Machine-learning estimates, not calculations

ML-estimated HSE06 predicts that a defect pair of substitutional silicon on the hafnium site and a vanadium interstitial defect in HfO2 [Pca2_1] (remark: shallow levels aren't counted) has a transition level above valence band (-2/-3) of 5.39 eV.

ML-estimated HSE06 predicts that a nitrogen–tin defect pair (NO–SnAl) in sapphire (Al2O3) (remark: shallow levels aren't counted) has a transition level above valence band (+2/+1) of 0.86 eV.

ML-estimated HSE06 predicts that an iodine–scandium defect pair (ISi–ScSi) in 4H-SiC (remark: shallow levels aren't counted) has a transition level above valence band (+2/+1) of 1.46 eV.

ML-estimated HSE06 gives a beryllium–tellurium defect pair (BeSi–TeO) in alpha-quartz SiO2 (remark: shallow levels aren't counted) a transition level above valence band (0/-1) of 4 eV.

ML-estimated HSE06 gives a sulfur–tungsten defect pair (SN–WGa) in wurtzite GaN [P6_3mc] (remark: shallow levels aren't counted) a transition level above valence band (+1/0) of 3.12 eV.